Estimates, from a fitted model

For each compound: ML-estimated elastic constant C44 [GPa]; ML-estimated formation enthalpy [eV/atom]; ML-estimated thermal conductivity [W/(m K)]
K<sub>0.2</sub>Ag<sub>0.8</sub>B<sub>5.67</sub> (Pm-3m): 91, -0.08, 28.4
Tb<sub>2.49</sub>CoMg<sub>2.51</sub>: 28.4, -0.17, 6.8
CaCu2F6: 34.1, -2.7, 2.53
LuNi<sub>2</sub>K<sub>2</sub>N: 9.5, -0.37, 14.6
Co<sub>2</sub>Cu: 79, 0.06, 99
Gd<sub>2</sub>Te<sub>2</sub>O<sub>7</sub>: 39.6, -2.5, 1.82
N<sub>5</sub>GeB<sub>2</sub> (I4/mcm): 28.8, -0.47, 19.7
Nb0.354H0.531B2: 118, -0.28, 37.9
KRb2Cl3: 5.3, -2.3, 2.12
PbMg<sub>0.1</sub>Nb<sub>0.9</sub>O<sub>3</sub>: 51, -2.3, 1.29
FeRhSeS6: 44.3, -0.41, 4.36